Estimates, from a fitted model

# ML-estimated Debye temperature θ_D [K]; ML-estimated modulus of compression [GPa]
CaCuSi3, 485 90
LaCu0.388Ag0.582Sb2, 245 71
GaInYb, 226 59
La3Ni1.98Al0.02B2N2.9, 326 140
Fe2MgSn, 354 100
Tm3.97Er0.03IrCd, 199 80
B2NdOs3, 333 250
B2LuRh, 452 200